Properties predicted by machine learning.

C16H22N10O10 in P-1, triclinic / ML-HSE06 / predicted energy band gap: 3.84 eV
Al7In24RhO48 in Pc, monoclinic / ML-G0W0 with spin-orbit coupling / predicted energy band gap: 2.32 eV
C22H18O6 in C2, monoclinic / ML-HSE06 / predicted energy band gap: 3.51 eV
Ta3AlN2 in P63/mmc, hexagonal / ML-HSE06 / predicted energy band gap: 0.00 eV
Na5CuO4 in C2/m, monoclinic / ML-DD-r²SCANH with spin-orbit coupling / predicted energy band gap: 4.00 eV
RaTe2O6 in Cmcm, orthorhombic / ML-G0W0 with spin-orbit coupling / predicted energy band gap: 3.94 eV
W2Si3O12 in Pbcn, orthorhombic / ML-HSE06 / predicted energy band gap: 4.32 eV
ordered In0.0625Ga0.9375As in P3m1, trigonal / an ML model of an optimally tuned hybrid with spin-orbit coupling / predicted energy band gap: 1.17 eV
ordered Ca0.25Sr0.75TiO3 in Im-3, cubic / ML-HSE06 / predicted energy band gap: 3.47 eV
Nb11Tc7O52 in P3, trigonal / ML-HSE06 / predicted energy band gap: 2.72 eV
Tl4IPu3S8 in Pm-3m, cubic / ML-HSE06 / predicted energy band gap: 0.64 eV
ordered GdIn0.125Al0.875O3 in P-1, triclinic / ML-HSE06 / predicted energy band gap: 6.44 eV
Ca10As2S7 in R3m / ML-evGW0 / predicted energy band gap: 2.43 eV
KPuCl5 in C2/c, monoclinic / ML-HSE06 / predicted energy band gap: 2.55 eV
Ba3Ga2As4 in C2/c, monoclinic / ML-HSEsol / predicted energy band gap: 1.33 eV
BeRuCl6 in C2/m, monoclinic / ML-HSE06 / predicted energy band gap: 1.87 eV
C10H8BrN3O2 in P-1, triclinic / ML-HSE06 / predicted energy band gap: 3.31 eV
Ag2NiO2 in R-3m, rhombohedral / ML-HSE06 / predicted energy band gap: 0.14 eV
W4B7N7O8 in P-6 / ML-HSE06 / predicted energy band gap: 2.26 eV
Tl4SnGe3P4H12I12 in P1 / ML-HSE06 / predicted energy band gap: 1.93 eV
ordered Cd0.5Zn0.5Te0.75Se0.25 in C2, monoclinic / ML-HSE06 / predicted energy band gap: 1.76 eV
GdScUO6 in Pmmn / ML-HSE06 / predicted energy band gap: 3.43 eV
Mg2AlO3Br in P21/c, monoclinic / ML-HSE06 / predicted energy band gap: 5.40 eV
Sr3NiO4 in R3 / ML-DD-r²SCANH with spin-orbit coupling / predicted energy band gap: 4.30 eV